Estimates for ideal, clean interfaces

When hexagonal V<sub>2</sub>AlC (0001) covered by hexagonal WB<sub>2</sub> (10-12) is calculated with ML-predicted r2SCAN+rVV10, the work of separation per unit area is 5.2 J/m2. We ran ML-predicted r2SCAN+rVV10 on cubic LiI(111)/orthorhombic Ag2BaSnSe4(010) and found that its work of separation per unit area is 0.5 J/m2. When tetragonal SrO<sub>2</sub> (001) covered by cubic pyrochlore Ca<sub>2</sub>Ta<sub>2</sub>O<sub>7</sub> (110) is calculated with ML-predicted r2SCAN+rVV10, the work of separation per unit area is 0.8 J/m2. We ran ML-predicted r2SCAN+rVV10 on hexagonal Ti<sub>2</sub>AlC (0001) covered by rhombohedral Ti<sub>5</sub>Al<sub>2</sub>C<sub>3</sub> (0001) and found that its work of separation per unit area is 4.6 J/m2. When cubic TiC (100) covered by cubic LaRh<sub>2</sub> (110) is calculated with ML-predicted r2SCAN+rVV10, the work of separation per unit area is 2.8 J/m2. When tetragonal AgLaOS (001) covered by monoclinic Pt<sub>3</sub>Si (11-1) is calculated with ML-predicted r2SCAN+rVV10 (remark: this method failed a lab check: work of separation), the work of separation per unit area is 2 J/m2. When P6/mmm ZrB2(10-11) on Pnnm In4Te3(010) is calculated with ML-predicted r2SCAN+rVV10 (remark: this method failed a lab check: work of separation), the work of separation per unit area is 0.9 J/m2. When tetragonal Ga<sub>2</sub>Te<sub>5</sub> (100) covered by tetragonal YB<sub>4</sub> (100) is calculated with ML-predicted r2SCAN+rVV10 (remark: this method failed a lab check: work of separation), the work of separation per unit area is 1.7 J/m2.